Surrogate-model predictions

wurtzite GaN (P63mc), F on N's site next to interstitial Ga by ML-predicted HSE06 → charge-neutral pair binding energy 1.93 eV
monoclinic HfO2 (P21/c), fluorine in place of one oxygen atom next to a cobalt atom at an interstitial site by surrogate HSE06 (remark: shallow levels aren't counted) → location of ε(+2/+1) above the valence band edge 3.82 eV
α-Al2O3, nickel at an aluminum site next to a F_i interstitial by estimated HSE06 (remark: shallow levels aren't counted) → -3/-4 transition level relative to the CBM (downward) 0.16 eV
3C-SiC, -2 state of vacancy-mediated N_Si (V_Si partner) by ML-predicted r2SCAN → migration barrier 5.35 eV
bixbyite Y2O3, Al_Y-Ba_Y pair by ML-predicted HSE06 (remark: shallow levels aren't counted) → thermodynamic charge transition level (0/-1) from the valence band 1.26 eV
sinoite (Si2N2O), P atom occupying a Si site next to Se on the N site by surrogate HSE06 → fixed-charge binding energy for P_Si(+1) + Se_N(+1) → P_Si–Se_N(+2) -0.89 eV